Learned estimates of DFT results for possibly hypothetical materials (not first-principles results).

| Compound | Theory | Remark | Threshold-voltage change (ΔVTH) [V] |
|---|---|---|---|
| amorphous SiO2/HfO2 with an oxide layer of 75% Ce and 25% Sr | ML-r2SCAN | a learned potential made the glass; this method failed a lab check; the HfO2 is largely crystalline | -0.59 |
| amorphous SiO2/HfO2 with an oxide layer of W, at 3.6×10¹⁴ cations/cm² | ML-r2SCAN | a learned potential made the glass; this method failed a lab check; the HfO2 is largely crystalline | -0.22 |
| (Ra,La)Ox-inserted amorphous SiO2/HfO2 (inserted cations: 75% Ra, 25% La) | ML-r2SCAN | a learned potential made the glass; this method failed a lab check; the HfO2 is largely crystalline | -1.02 |
| amorphous SiO2/HfO2 with an oxide layer of 75% Pr and 25% Ag | ML-r2SCAN | a learned potential made the glass; this method failed a lab check; the HfO2 is largely crystalline | -0.79 |
| (Ag,W)Ox-inserted amorphous SiO2/HfO2 (inserted cations: 50% Ag, 50% W) | ML-r2SCAN | a learned potential made the glass; this method failed a lab check; the HfO2 is largely crystalline | -0.68 |
| (Li,Gd)Ox-inserted amorphous SiO2/HfO2 (inserted cations: 75% Li, 25% Gd) | ML-r2SCAN | a learned potential made the glass; this method failed a lab check; the HfO2 is largely crystalline | -0.77 |
| amorphous SiO2/HfO2 with an oxide layer of 75% Zr and 25% Rb | ML-r2SCAN | a learned potential made the glass; this method failed a lab check; the HfO2 is largely crystalline | -0.67 |
| (Li,Th)Ox-inserted amorphous SiO2/HfO2 (inserted cations: 75% Li, 25% Th) | ML-r2SCAN | a learned potential made the glass; this method failed a lab check; the HfO2 is largely crystalline | -0.84 |
| (La,W)Ox-inserted amorphous SiO2/HfO2 (inserted cations: 50% La, 50% W) | ML-r2SCAN | a learned potential made the glass; this method failed a lab check; the HfO2 is largely crystalline | -0.42 |
| (Ta,Yb)Ox-inserted amorphous SiO2/HfO2 (inserted cations: 75% Ta, 25% Yb) | ML-r2SCAN | a learned potential made the glass; this method failed a lab check; the HfO2 is largely crystalline | -0.12 |
| amorphous SiO2/HfO2 with an oxide layer of 75% Sr and 25% Tm | ML-r2SCAN | a learned potential made the glass; this method failed a lab check; the HfO2 is largely crystalline | -0.97 |
| (V,In)Ox-inserted amorphous SiO2/HfO2 (inserted cations: 75% V, 25% In) | ML-r2SCAN | a learned potential made the glass; this method failed a lab check; the HfO2 is largely crystalline | -0.18 |